- tetragonal Cs2SnCl6 (space group P4/mnc): ML-r2SCAN + SOC valence spin splitting 0.0 meV